Rough figures, taken from calculations and perturbed at random

At the approximate HSE06 level, the Si_Zr substitutional defect directly beside the Ti-on-Zr substitution in monoclinic ZrO2 (space group P21/c) (remark: the host may rearrange around Si_Zr–Ti_Zr(+2); the host may rearrange around Si_Zr–Ti_Zr(+3)) shows a ε(+3/+2) referenced to the valence band edge of 0.4 eV. According to approximate HSE06, a nearest-neighbor pair of Y on the Hf site and Ga at a Hf site in HfZrO4 (space group Pc) (an ordered alloy) (remark: the host may rearrange around Ga_Hf–Y_Hf(+1); the host may rearrange around Ga_Hf–Y_Hf(0)) has a E(+1/0) − E_VBM of 1.25 eV.